Machine-learning estimates, not calculations

| compound | theory | remark | result |
|---|---|---|---|
| HoNiSb(110) covered by Cu(110) | surrogate r2SCAN+rVV10 | this method failed a lab check: work of separation | work of interfacial separation 2.59 J/m2 |
| K$_3$As(0001) covered by CdBr$_2$(0001) | surrogate r2SCAN+rVV10 | - | work of interfacial separation 0.32 J/m2 |
| Ho(0001) covered by LaTe(100) | surrogate r2SCAN+rVV10 | - | work of interfacial separation 1.39 J/m2 |
| Ce(001) on top of BeO(11$\bar{2}$0) | surrogate r2SCAN+rVV10 | this method failed a lab check: a work of adhesion's change between two substrates | work of separation (WoS) 1.27 J/m2 |